Estimates for ideal, clean interfaces

With ML-estimated r2SCAN+rVV10, we obtain for bcc Mo(110) on top of L12 ThRh3(110) an ideal work of separation of 4.82 J m⁻².
With ML-estimated r2SCAN+rVV10, we obtain for chalcopyrite MgGeAs2(110) on top of orthorhombic BaCu2Se2(100) an ideal work of separation of 1.16 J m⁻².
With ML-estimated r2SCAN+rVV10, we obtain for orthorhombic Co2Si(001) on top of hexagonal Zn(10-10) an ideal work of separation of 2.77 J m⁻².
Calculations on orthorhombic FeB(110) on top of L10 MnPt(001) with ML-estimated r2SCAN+rVV10 yield an ideal work of separation of 4.17 J m⁻².
With ML-estimated r2SCAN+rVV10, we obtain for hexagonal Ni3N(0001) on top of tetragonal NbAs(103) an ideal work of separation of 3.26 J m⁻².
With ML-estimated r2SCAN+rVV10, we obtain for hexagonal Zr3Al3C5(0001) on top of rhombohedral Ba3Nb2O8(01-12) (remark: this method failed a lab check: work of separation) an ideal work of separation of 1.11 J m⁻².
With ML-estimated r2SCAN+rVV10, we obtain for Immm Li2PdO2(011) on C2/m NiPS3(001) an ideal work of separation of 0.45 J m⁻².
With ML-estimated r2SCAN+rVV10, we obtain for β-Ta2N(0001) on top of rhombohedral NiTiO3(0001) (remark: this method failed a lab check: work of separation) an ideal work of separation of 3.66 J m⁻².
Calculations on AlB2-type YSi2(10-10) on top of tetragonal K2MgH4(001) with ML-estimated r2SCAN+rVV10 (remark: this method failed a lab check: work of separation) yield an ideal work of separation of 0.38 J m⁻².
With ML-estimated r2SCAN+rVV10, we obtain for rhombohedral Ti5Al2C3(0001) on top of monoclinic Ta2O5(100) (remark: this method failed a lab check: work of separation) an ideal work of separation of 3.23 J m⁻².
Calculations on tetragonal NbTe4(100) on top of tetragonal V5Si3(100) with ML-estimated r2SCAN+rVV10 yield an ideal work of separation of 2.71 J m⁻².
With ML-estimated r2SCAN+rVV10, we obtain for P6222 NbSi2(10-10) on P-3m1 AgScSe2(10-10) (remark: this method failed a lab check: work of separation) an ideal work of separation of 1.54 J m⁻².
With ML-estimated r2SCAN+rVV10, we obtain for fcc Ag(100) on top of monoclinic TiO(001) an ideal work of separation of 1.71 J m⁻².
With ML-estimated r2SCAN+rVV10, we obtain for hcp Os(10-11) on top of trigonal Ta2C(0001) an ideal work of separation of 6.96 J m⁻².
Calculations on cubic ScPt(111) on top of cubic Co2MnSi(110) with ML-estimated r2SCAN+rVV10 yield an ideal work of separation of 3.29 J m⁻².
With ML-estimated r2SCAN+rVV10, we obtain for WC-type MoP(10-11) on top of antiperovskite K3AuO(100) (remark: this method failed a lab check: work of separation) an ideal work of separation of 0.84 J m⁻².
With ML-estimated r2SCAN+rVV10, we obtain for L-Mg2NF(101) on top of monoclinic AlNbO4(001) an ideal work of separation of 1.14 J m⁻².
With ML-estimated r2SCAN+rVV10, we obtain for Fd-3m TiW(110) [bcc (110)] on P63/mcm Zr5Ge3(10-10) an ideal work of separation of 4.38 J m⁻².
Calculations on zinc-blende ZnTe(111)A on top of trigonal CaCd2As2(0001) with ML-estimated r2SCAN+rVV10 yield an ideal work of separation of 0.28 J m⁻².
Calculations on I41md TaAs(001) on P4/mmm CoPt(101) with ML-estimated r2SCAN+rVV10 yield an ideal work of separation of 4.1 J m⁻².
Calculations on I4/m Ti5Te4(110) on P42/mnm MgH2(100) with ML-estimated r2SCAN+rVV10 (remark: this method failed a lab check: work of separation) yield an ideal work of separation of 0.51 J m⁻².
With ML-estimated r2SCAN+rVV10, we obtain for WC-type MoP(10-10) on top of chalcopyrite AgGaTe2(110) (remark: this method failed a lab check: work of separation) an ideal work of separation of 0.78 J m⁻².
With ML-estimated r2SCAN+rVV10, we obtain for P213 RhSi(111) on I4/mmm In(101) an ideal work of separation of 2.53 J m⁻².
Calculations on Pm-3m TiTc(100) on Fm-3m La(111) with ML-estimated r2SCAN+rVV10 yield an ideal work of separation of 3.78 J m⁻².